Rough figures, taken from calculations and perturbed at random.

The predicted electron barrier height shift for Se_Si at the a-Ti0.50Si0.50/Si contact (sample 1, plane 1, site 1, neighbours: 2 Ti, 4 Si), using approximate r²SCAN (Ansatz, unrelaxed), is about -0.14 eV.
The approximate HSE06 with spin–orbit coupling result for the electron barrier height shift of Ga for Si in plane 2 (site 1, with 2 Ge and 2 Si as neighbours) at a contact of amorphous Ti0.33(Si,Ge)0.67 on Si0.5Ge0.5, sample 2 is about 0.4 eV.
System: antimony replacing silicon at site 1 (surrounded by 1 Ge and 3 Si) in atomic layer 4 of sample 21 of an amorphous Ti0.50(Si,Ge)0.50 contact on Si0.5Ge0.5; functional: approximate r²SCAN (VASP, relaxed); electron barrier height shift: about -0.8 eV.
The approximate HSE06 with spin–orbit coupling prediction for the electron barrier height shift of an amorphous Ti0.50(Si,Ge)0.50 contact on Si0.5Ge0.5 (sample 17) with P next to 2 Ti, 2 Ge and 2 Si atoms at void site 3 of the film is 0.1 eV.
The approximate r²SCAN (Ansatz, unrelaxed, k points: 3) functional places the electron barrier height shift for the Al-on-Si defect in atomic layer 4 (site 3, next to 4 Si atoms) of the Si/amorphous Ti0.50Si0.50 junction, wide sample 3 at 0.31 eV.
Note on a-Ti0.50Si0.50/Si contact sample #8 with Si-site Se in the film (site #13, neighbors 6 × Ti, 1 × Si): electron barrier height shift with approximate r²SCAN (VASP, unrelaxed, cutoff ev: 450, datasets: semicore, k points: 2) is about -0.05 eV.
Estimated electron barrier height shift for the Al-on-Si defect in atomic layer 3 (site 3, next to 4 Si atoms) of the Si/amorphous Ti0.50Si0.50 junction, wide sample 3 (approximate HSE06 with spin–orbit coupling): 0.1 eV.
The table lists the approximate HSE06 (VASP, unrelaxed, k points: 4) electron barrier height shift for the arsenic impurity occupying germanium site 1 in plane 3, surrounded by 4 Ge, at an amorphous Ti0.50Ge0.50 contact on germanium (sample 2) as about -0.5 eV.
Estimated electron barrier height shift for an amorphous Ti0.50(Si,Ge)0.50 contact on Si0.5Ge0.5 (sample 17) with Se next to 3 Ti, 2 Ge and 2 Si atoms at void site 3 of the film (approximate HSE06 with spin–orbit coupling): -0.03 eV.
The approximate HSE06 with spin–orbit coupling result for the electron barrier height shift of the tin impurity occupying silicon site 1 in plane 3, surrounded by 4 Si, at an amorphous Mo0.33Si0.67 contact on silicon (sample 2) is about 0.1 eV.
Density functional theory with approximate r²SCAN (VASP, relaxed) puts the electron barrier height shift for Si-site Se at the junction of amorphous Ti0.50(Si,Ge)0.50 with Si0.5Ge0.5 (wide sample no. 3, plane 3, site no. 3, local environment: 1 Ge, 3 Si) at -0.27 eV.
Next is In for Si in plane 3 (site 4, with 1 Ti and 4 Si as neighbours) at a contact of amorphous Ti0.50Si0.50 on Si, sample 5, where approximate r²SCAN (VASP, relaxed, spin orbit: False) puts the electron barrier height shift at 0.10 eV.
In this work, the electron barrier height shift for a-Ti0.50Si0.50/Si contact sample #15 with Si-site Ga in the film (site #4, neighbors 6 × Ti, 2 × Si) at the approximate r²SCAN (Ansatz, on VASP's structure, k points: 4) level is -0.12 eV.
